Calculated results with some random noise added

Crystal  Space group  System  Method  Remark  Result
InGaZnO4  P2/m  defect pair of fluorine incorporated on the oxygen sublattice and nitrogen incorporated on the oxygen sublattice (F_O–N_O), ordered alloy  approximate HSE06  F_O–N_O(+4) may not be converged  E(4+/3+) - E_VBM -0.36 eV
4H-SiC  P63mc  Ga on Si's site next to interstitial C  approximate HSE06  at or just beyond a band edge in HSE06  E_CBM - E(3+/+) 2.87 eV
GaSb  -  defect pair of zinc incorporated on the gallium sublattice and hydrogen at an interstitial site (Zn_Ga–H_i)  approximate HSE06  -  pair binding energy for Zn_Ga′ + H_i^{•} ⇌ (Zn_Ga-H_i)^{×} (> 0 is attractive) 0.77 eV
GaAs  -  defect pair of carbon incorporated on the arsenic sublattice and nitrogen incorporated on the arsenic sublattice (C_As–N_As)  approximate HSE06  -  pair binding energy for n-type limit, EF = Ec (> 0 is attractive) -0.21 eV
monoclinic HfO2  P21/c  defect pair of magnesium incorporated on the hafnium sublattice and tin incorporated on the hafnium sublattice (Mg_Hf–Sn_Hf)  approximate HSE06  -  pair binding energy for Mg_Hf^{×} + Sn_Hf^{×} ⇌ (Mg_Hf-Sn_Hf)^{×} (> 0 is attractive) 0.21 eV
ZnTe  -  defect pair of aluminum incorporated on the zinc sublattice and nitrogen incorporated on the tellurium sublattice (Al_Zn–N_Te)  approximate HSE06  -  pair binding energy for p-type limit, EF = Ev (> 0 is attractive) 0.91 eV
AlN  -  defect pair of carbon incorporated on the nitrogen sublattice and gallium incorporated on the aluminum sublattice (C_N–Ga_Al)  approximate HSE06  -  pair binding energy for neutral pair from neutral constituents (> 0 is attractive) 0.21 eV
HfZrO4  Pc  defect pair of carbon incorporated on the oxygen sublattice and tantalum incorporated on the hafnium sublattice (C_O–Ta_Hf), ordered alloy  approximate HSE06  the host may rearrange around C_O–Ta_Hf(+7); C_O–Ta_Hf(+7) may not be converged; the host may rearrange around C_O(+6); C_O(+6) may not be converged  pair binding energy for C_O^{••••••} + Ta_Hf^{•} ⇌ (C_O-Ta_Hf)^{•••••••} (> 0 is attractive) -0.43 eV
Si  -  defect pair of a substitutional indium dopant and oxygen at an interstitial site (In_Si–O_i)  approximate HSE06  -  pair binding energy for In_Si^{×} + O_i^{×} + h⁺ ⇌ (In_Si-O_i)^{•} (> 0 is attractive) 0.03 eV
rutile SnO2  P42/mnm  defect pair of zinc incorporated on the tin sublattice and zinc incorporated on the tin sublattice (Zn_Sn–Zn_Sn)  approximate HSE06  the host may rearrange around Zn_Sn–Zn_Sn(-2)  E(2−/3−) - E_VBM 1.91 eV
alpha-Al2O3  -  defect pair of carbon incorporated on the aluminum sublattice and lanthanum incorporated on the aluminum sublattice (C_Al–La_Al)  approximate HSE06  -  pair binding energy for C_Al′ + La_Al^{×} ⇌ (C_Al-La_Al)′ (> 0 is attractive) 1.21 eV
GaN  -  interstitial platinum diffusion, q = 0  approximate r2SCAN  -  E_mig within the (0 0 1) plane 0.78 eV